## MgCd2Ga4HgO10 [Cm]
ML-r2SCAN + spin-orbit coupling results
spin-orbit-induced spin splitting in the conduction band: 0.0 meV

## monoclinic Ba6Sb3P [P21/c, #14]
ML-r2SCAN + spin-orbit coupling results
spin-orbit-induced spin splitting in the conduction band: 0.0 meV